crystal & symmetry & functional & formation energy per atom [eV atom⁻¹] \\
\hline
NaLiMgSnTe₄ & Pc & ML-HSE & -0.77 \\
HfTi8PbCu2C6 & P-3m1 & ML-r²SCAN & -0.74 \\